Within ML-r2SCAN+rVV10, K (110) bonded to HfO2 (001) (tetragonal zirconia type) (remark: this method failed a lab check) is found to have a work of adhesion (capped at twice the metal surface energy) of 0.260 J/m².

CoAl (110) bonded to Si-terminated W5Si3-structured W5Si3 (110) was studied in ML-r2SCAN+rVV10 (remark: this method failed a lab check), where its work of adhesion (capped at twice the metal surface energy) equals 3.44 J/m².

Ti (0001) bonded to MnP-structured PdSi (111) was studied in ML-r2SCAN+rVV10 (remark: this method failed a lab check), where its work of adhesion (capped at twice the metal surface energy) equals 4.25 J/m².

Within ML-r2SCAN+rVV10, Pd (001) bonded to Al-terminated 211 MAX-structured Nb2AlC (0001) (remark: this method failed a lab check) is found to have a work of adhesion (capped at twice the metal surface energy) of 4.30 J/m².